Estimates for ideal, clean interfaces

Compound  Functional  Remark  Result
iridium(111)/titanium monosilicide (210) interface  ML-r²SCAN+rVV10  this method has passed no lab check, and failed one on pairs that react  reversible work per unit area to separate the interface into two free surfaces 4.64 J/m2
diiron boride (001)/cesium tellurium chloride (100)  ML-r²SCAN+rVV10  this method failed a lab check: work of separation  work per unit area to separate the interface into two free surfaces 0.4 J/m2
Pbcn W2C(101) on P-3m1 SrZn2P2(0001)  ML-r²SCAN+rVV10  this method failed a lab check: work of separation  work per unit area to separate the interface into two free surfaces 2.48 J/m2
AlB2-type yttrium disilicide (101̄0)/zinc silicon arsenide (100)  ML-r²SCAN+rVV10  this method failed a lab check: work of separation  work per unit area to separate the interface into two free surfaces 1.52 J/m2
zirconium dodecaboride (111)/nickel monoaluminide (111)  ML-r²SCAN+rVV10  -  work per unit area to separate the interface into two free surfaces 4.23 J/m2
VTc(100)/LaRu₂(100)  ML-r²SCAN+rVV10  -  work per unit area to separate the interface into two free surfaces 4.86 J/m2
magnesium diboride (101̄1)/bismuth telluride (0001)  ML-r²SCAN+rVV10  this method failed a lab check: work of separation  work per unit area to separate the interface into two free surfaces 0.66 J/m2
α-W(100)/thallium bromide (110)  ML-r²SCAN+rVV10  this method failed a lab check: work of separation  work per unit area to separate the interface into two free surfaces 1.5 J/m2
CaAg(010)/lanthanum nitride (100)  ML-r²SCAN+rVV10  this method failed a lab check: work of separation  work per unit area to separate the interface into two free surfaces 0.78 J/m2
Ti₅Se₄(100)/zinc gallate (110)  ML-r²SCAN+rVV10  this method failed a lab check: work of separation  work per unit area to separate the interface into two free surfaces 1.28 J/m2
tantalum diarsenide (101̄)/YbPd(110)  ML-r²SCAN+rVV10  -  work per unit area to separate the interface into two free surfaces 1.91 J/m2
B₁₃C₂(0001)/potassium sulfate (100)  ML-r²SCAN+rVV10  this method failed a lab check: work of separation  work per unit area to separate the interface into two free surfaces 0.65 J/m2